ML-r²SCAN+rVV10 predicts that AuCsS (No. 164) has a mh of 1.24 mₑ.
ML-r2SCAN predicts that MoGa6O12 (No. 148) (for T = 300 K) has an isotopically pure lattice thermal conductivity of 2.84 W/mK.
ML-r²SCAN+rVV10, without spin-orbit coupling, averaged at 300 K, over all directions predicts that SnCr3Al2MgCa3O18 (No. 156) has an average hole effective mass of 5.0 mₑ.
ML-HSE06 predicts that an As_Ge center in germanium(II) telluride (No. 160) (remark: further charges may be stable) has a charge-state transition level (1+/0) referenced to the VBM of 0.60 eV.
ML-r²SCAN+rVV10 predicts that amorphous Si31Te52S17 (remark: a learned potential made the glass) has an energy of formation of -0.13 eV atom⁻¹.
ML-HSE06 predicts that ordered Cs0.5Rb0.5SiTe2 (No. 43) has a high-frequency dielectric constant ε∞ of 4.57.
ML-r²SCAN+rVV10 gives CoB3C8N9 (No. 15) (remark: without LO-TO splitting) a highest optical phonon frequency at Γ of 2385 cm-1.
ML-r²SCAN+rVV10 with HSE06 band edges gives Si on Sb's site in CdAlSbTe (R3m) (in the growth that favours it most) (remark: further charges may be stable) a ΔHf (EF = E_VBM + Eg/2) of 0.53 eV.
ML-r²SCAN+rVV10 gives the (112) surface of Ga4B8C3F24 (I-4) a surface energy of 0.24 J m-2.
ML-r²SCAN+rVV10 predicts that Lu2HfSnO6 (C2/m) has an enthalpy of formation of -3.27 eV atom⁻¹.
ML-r2SCAN gives a (0001)-oriented V3Ti2Sc2Li3O16 surface (No. 149) (from the bulk band edges) a VBM depth below vacuum of 7.84 eV.
ML-r²SCAN+U gives MgCuP2O7 (No. 1) (remark: without LO-TO splitting) a highest optical phonon frequency at Γ of 1188 cm-1.
ML-r²SCAN+rVV10 gives a (102)-oriented ZnAg2AsSe4 surface (No. 121) a surface energy of 0.33 J m-2.
ML-r²SCAN+rVV10 predicts that amorphous WLaOxNy (W:La = 71:29, O:N = 91:9) (remark: a learned potential made the glass) has a dens. of 6.31 g/cm3.
ML-PBEsol gives a (211)-oriented TaMo3 surface (No. 225) a work function φ of 4.11 eV.
ML-r2SCAN gives Ti2Ir2Sn (I4/mmm) a shear modulus G of 68 GPa.
ML-r2SCAN predicts that NbSi on amorphous ZrO2 (remark: a learned potential made the glass) has an unrelaxed W_sep of 1.82 J m-2.
ML-HSE06 predicts that amorphous As0.28Sb0.14S0.58 (remark: a learned potential made the glass) has a predicted energy gap excluding band tails of 2.48 eV.
ML-r²SCAN with HSE06 band edges gives ScPt3 on In2AsP(110) (remark: this method failed a lab check) a barrier height ΦBn of -0.07 eV.
ML-r²SCAN+rVV10 with HSE06 band edges gives LaP(100) deposited on MgO(100), fit 2 a barrier height for holes going from LaP to MgO of 2.91 eV.
ML-r2SCAN gives AlTb16P15 (No. 229) an intrinsic resistivity at 300 K of 28.9 μΩ·cm.
ML-PBEsol+U gives PbMo6V6MnO36 (No. 2) (remark: without LO-TO splitting) a highest optical phonon frequency at Γ of 1025 cm-1.
ML-r²SCAN+rVV10 gives Bi(0001)/K-ended KMgF3(001) (remark: this method failed a lab check) an interface separation energy of 0.19 J m-2.
ML-r²SCAN, quasi-harmonic to first order predicts that CdTa6Sr8SiO26 (No. 62) has a r²SCAN orientation-averaged coefficient of linear thermal expansion at 300 K of 8.9 ppm/K.
ML-r²SCAN+rVV10 predicts that a neutral Va_Te center in Sn2BaTe4 (No. 166) (in the tellurium-rich limit) has a defect formation energy of 0.92 eV.
ML-HSE06 predicts that a Nb_Sn center in SnAu2BaS4 (No. 20) (remark: further charges may be stable) has a charge-state transition level (0/1-) referenced to the VBM of 1.42 eV.
ML-r²SCAN+rVV10 with HSE06 band edges predicts that monolayer GeS on Cu(110) (remark: this method failed a lab check) has a barrier height ΦBn of 0.91 eV.
ML-r²SCAN with HSE06 band edges predicts that a Va_O center in magnesium metasilicate (No. 70) (at the chemical potential limit most favorable to the defect) (remark: further charges may be stable) has a ΔHf (EF = E_VBM + Eg/2) of 1.56 eV.
an ML model of a learned potential predicts that amorphous Al51Si38Ti6Y5 oxynitride with 30% N has a dens. of 3.01 g/cm3.
ML-r²SCAN+rVV10 gives the (010) surface of CsEuCl3 (Pnma) (from the bulk band edges) a VBM depth below vacuum of 2.85 eV.
ML-r2SCAN predicts that amorphous Sn0.77Mg0.2Ba0.03O1.77 (remark: a learned potential made the glass) has a static k value of 13.9.
ML-HSE06 gives SnFe2InP2O12 (No. 62) a shear modulus G of 57 GPa.